β-Ga2O3 (100) contacted by WIr
functional: ML-r2SCAN
interface energy E_int: 2.39 J/m2